Calculated results with some random noise added

At the approximate HSE06 level, Hf-site Ti adjacent to interstitial O in polar orthorhombic HfO2 (Pca21) (remark: the host may rearrange around O_i(+2)) shows a binding energy (positive if they attract) (Ti_Hf(0) + O_i(+2) → Ti_Hf–O_i(+2)) of 0.81 eV.